At the ML-HSE06 + SOC level, the Zn0.1875Cd0.5625Mg0.25Te/MgSeTe (75% Te) interface, coherently strained to (110)-oriented Hg0.5Zn0.5Te (remark: this method failed a lab check) shows a valence band offset Ev(Zn0.1875Cd0.5625Mg0.25Te) − Ev(MgSe0.25Te0.75) of 0.70 eV.
According to an ML model of a dielectric-dependent hybrid + SOC, the PbTiO3/PbHf0.5Sn0.5O3 interface, coherently strained to (001)-oriented BiAl0.25Sc0.75O3 (remark: this method failed a lab check) has a conduction band offset Ec(PbHf0.5Sn0.5O3) − Ec(PbTiO3) of 0.54 eV.
At the ML-r²SCAN level, the (111) surface of cubic K4SiSe4 (space group #205) shows an IP of 3.74 eV.
According to ML-r²SCAN, monoclinic K2TeS2 (space group #11) has an optical dielectric constant calculated with r2SCAN of 5.02.
According to an ML model of a dielectric-dependent hybrid + SOC, PbHf0.25Ge0.75O3/BaTiO3 on LaAlO3(001) (remark: this method failed a lab check) has a conduction band offset Ec(BaTiO3) − Ec(PbHf0.25Ge0.75O3) of -0.48 eV.
At the ML-HSE06 level, orthorhombic Gd2NI2F (space group #72) shows an estimated VBM–CBM gap of 3.49 eV.
According to ML-HSE06, amorphous Al47Y32Si21 oxide (remark: a learned potential made the glass) has an estimated band gap including tail states of 5.48 eV.
According to ML-HSE06, orthorhombic WAsPSe2 (space group #68) has an estimated VBM–CBM gap of 0.76 eV.
At the ML-r²SCAN level, Pd3Sn on β-Ga2O3(100) shows an interfacial energy per unit area (γ_int) of 1.64 J m⁻².
At the ML-r²SCAN level, the (010) surface of orthorhombic Fe5Mg (space group #65) shows a surface energy γ of 1.87 J m⁻².
At the ML-r²SCAN+rVV10 level, a-Hf8Ge45Sb47 (at.%) (remark: a learned potential made the glass) shows a formation energy of 0.07 eV per atom.
At the ML-r²SCAN level, trigonal Sr6Ta3Al5N6 (space group #147) shows an αV/3 at 300 K of 9.8 ×10⁻⁶ K⁻¹.
At the ML-DD-r²SCANH with spin-orbit coupling level, rhombohedral Mg2Co3O8 (space group #166) shows an estimated VBM–CBM gap of 2.17 eV.
At the ML-r²SCAN+rVV10 level, CsUTiTe5 (space group Cm) shows a bulk modulus of 22.1 GPa.
According to ML-r²SCAN with HSE06 band edges, AlN(000-1) covered by HfW2 (remark: this method failed a lab check) has an electron Schottky barrier of 1.15 eV.
According to ML-r²SCAN+rVV10, TaN(11-20) [P-6m2] on MoSe2(0001) [P63/mmc] (remark: this method failed a lab check) has an ideal work of separation (W_sep) of 1.17 J m⁻².